Machine-learning estimates, not calculations

Calculations on Cl_O–Mn_Mg in rock-salt magnesium monoxide with ML-DFT-HSE06 yield a binding energy of the complex (energy cost of separating the pair) for (Cl_O-Mn_Mg)^{+} formed from Cl_O^{+} + Mn_Mg^{0} of 0.25 eV.